Approximate values: calculated results with some random noise added.

For reference, the approximate HSE06 hybrid DFT binding energy (> 0 is attractive) for neutral defects for a defect pair of antimony on the tin site and a missing oxygen atom in rutile stannic oxide is about 0.5 eV.
System: Sb in place of Ge or Si at the interface of Ge on Si(111) (1.95×10¹⁴ per cm²); functional: approximate HSE06 hybrid DFT; energy of the substitutional solute in the first atomic layer on the Si side, relative to the primary interface site: -0.01 eV.
For the hydrogen interstitial defect at the interface formed by Si0.5Ge0.5 on the (110) face of silicon (areal density 1.19 × 10¹⁴ cm⁻²) (remark: the alloy is an ordered stand-in), approximate r2SCAN meta-GGA gives the energy change on moving from the main interface site to an interstitial site in the bulk of silicon as 0.0 eV.
If approximate PBE0 is used for a defect pair of hafnium on the indium site and a missing oxygen atom in c-indium(III) oxide, the resulting (2+/1+) level relative to the valence band maximum is about 2.23 eV.
Note on He migration by the interstitial mechanism in SnO2 (P42/mnm, rutile, charge 0): migration barrier Em in the [0 0 1] direction with approximate r2SCAN meta-GGA is 0.3 eV.
